Estimates from a network trained on simulations for possibly hypothetical materials:

Calculations on scheelite-structured LiYF4(101) with an Ir(111) overlayer with ML-r2SCAN+rVV10 (remark: this method failed a lab check) yield an effective work of adhesion min(W_sep, 2γ_metal) of 0.51 J/m².